Li15Y2Ag3S12 [P-3m1], at 300 K by ML-DFT (r2SCAN) → upper cut-off frequency enclosing 50% of the integrated spectral thermal conductivity κ(ω) 50.4 cm⁻¹